These calculated values have been blurred a little, so none is exact

[approximate HSE06] Si (space group Fd-3m), Ta migration by the interstitial mechanism, diamond-cubic, charge +1, unpaired electrons: 2: activation energy for migration (in all three dimensions) = 1.85 eV
[approximate HSE06] Hf0.5Zr0.5O2 in hafnia's polar orthorhombic form, with Hf and Zr in alternate (001) planes, interstitial Mn in charge state +3, unpaired electrons: 4: rate-limiting migration barrier (along [1 0 0]) = 2.31 eV